Estimates for ideal, clean interfaces

Within ML-predicted r²SCAN+rVV10, orthorhombic Ta<sub>3</sub>N<sub>5</sub>(001) deposited on rhombohedral NaHoS<sub>2</sub>(0001) is found to have a work of separation of 1.1 J/m².